ML-r2SCAN+rVV10 predicts that germanium selenide (GeSe) in R3m (temp. 300 K) has a median lifetime of the phonons responsible for heat conduction of 6.5 ps.
ML-r²SCAN gives GaLa3MnS7 in P6_3 (temp. 300 K) a median lifetime of the phonons responsible for heat conduction of 15.8 ps.
ML-r²SCAN predicts that O8Si3Sr2 in P2_1/c (temp. 300 K) has a median lifetime of the phonons responsible for heat conduction of 5.4 ps.
ML-r2SCAN+U gives BiO5U in Pbcm (temp. 300 K) a median lifetime of the phonons responsible for heat conduction of 5.2 ps.
ML-r²SCAN gives Ag3Mn6SbSc2Te12 in Cm (temp. 300 K) a median lifetime of the phonons responsible for heat conduction of 12.6 ps.
ML-r2SCAN+rVV10 gives O5PdSe2 in P31m (temp. 300 K) a median lifetime of the phonons responsible for heat conduction of 10.5 ps.
ML-r²SCAN gives barium tellurite (BaTeO3) in P2_1/m (temp. 300 K) a median lifetime of the phonons responsible for heat conduction of 4.4 ps.
ML-r2SCAN+rVV10 predicts that Ba3Mg3S2Te4 in C2/c (temp. 300 K) has a median lifetime of the phonons responsible for heat conduction of 9.2 ps.